Output of a DFT surrogate for real and hypothetical materials

Crystal & Symmetry & Method & Formation energy [eV/atom] \\
\hline
C15H15O2RuS & P-1 & ML-DFT-r2SCAN & -0.11 \\
CeRuAsO & P4/nmm, #129 & ML-DFT-r2SCAN & -2.07 \\